Note: every value here is a machine-learned estimate of the named method's result; none was calculated or measured. Some random noise has been added.

With the ML-DFT-HSE06 functional, the binding energy (positive if they attract) (between neutral defects) for a Ni-on-N substitution complexed with a Nb-on-N substitution in orthorhombic disilicon dinitride oxide (Cmc2$_1$, No. 36) works out to 0.1 eV.
Estimated binding energy (neutral pair from neutral constituents, isolated defects minus complex) for a complex of hafnium in an interstitial position and titanium in an interstitial position in A-lanthana (ML-DFT-HSE06): -0.1 eV.
Within ML-DFT-HSE06, the binding energy (neutral pair from neutral constituents, > 0 is attractive) for the S_i–Sc_i center in θ-Al2O3 (C2/m) comes to 4.9 eV.
Applied to a vacancy of O next to Nb on Ti's site in rutile TiO2 (P42/mnm), ML-DFT-HSE06 gives the binding energy for neutral defects (energy released on pairing) as -0.3 eV.
With exchange and correlation described by ML-DFT-HSE06, the E_bind for neutral pair from neutral constituents (isolated defects minus complex) for a vacancy of Sb next to Fe on Ga's site in zinc-blende GaSb (F-43m) is 1.2 eV.
Property: binding energy (cost of moving the two defects far apart, all species neutral); system: the nearest-neighbour configuration of P substituting for Se and a single Si atom replacing W in 1L-WSe2; ML-DFT-HSE06 value: 0.6 eV.
In the ML-DFT-HSE06 description of the C(O)–Li(i) center in tetragonal O3SrTi, the binding energy of the complex (neutral defects, positive = bound) is 2.4 eV.
This section concerns the (Bi_O + Alᵢ) complex in C-type Sc₂O₃, whose binding energy (positive if they attract) (between neutral defects) in ML-DFT-HSE06 is about 2.9 eV.
When substitutional As on the O site paired with interstitial Cu (As(O)–Cuᵢ) in tetragonal strontium titanate (I4/mcm) is treated with ML-DFT-HSE06, the binding energy of the complex for neutral defects (positive = bound) is 3.1 eV.
When the vacancy-B pair (V_W–Bᵢ) in 2H-tungsten disulfide is treated with ML-DFT-HSE06, the complex binding energy for neutral pair from neutral constituents (positive if bound) is 3.8 eV.
Within the ML-DFT-HSE06 approximation, the association energy (neutral defects, energy cost of separating the pair) for a defect pair of substitutional Cd on the Ga site and substitutional Mg on the In site (CdGa–MgIn) in CuAu-I ordered InGaAs2 (an ordered alloy) takes the value 0.4 eV.
The binding energy (positive if they attract) (between neutral defects) obtained with ML-DFT-HSE06 for the Na-Cr pair (Na(Zn)–Cr(i)) in wurtzite ZnO (P63mc, hexagonal) is about 4.16 eV.
Going by ML-DFT-HSE06, the binding energy (positive if they attract) (between neutral defects) for a Zr–N defect pair (Zr_{Ga}–N_{i}) in zinc blende AsGa (F-43m) should be 3.07 eV.
When the zinc–aluminum complex (Zn_i–Al_i) in zinc-blende gallium monophosphide (F-43m) is treated with ML-DFT-HSE06, the pair binding energy (neutral pair from neutral constituents, positive if bound) is 0.3 eV.
The ML-DFT-HSE06 number for the pairing energy for neutral pair from neutral constituents (energy cost of separating the pair) of the Se_Te–S_Te complex in zinc-blende CdTe (F-43m) is about 0.35 eV.
For the pairing energy (neutral defects, positive means attraction) of a C interstitial complexed with a Mo interstitial in wurtzite BeO, ML-DFT-HSE06 yields about 5.27 eV.
If ML-DFT-HSE06 is used for Al on Ga's site next to interstitial Li in zinc-blende GaP (F-43m), the resulting pairing energy (neutral pair from neutral constituents, energy released on pairing) is 0.58 eV.
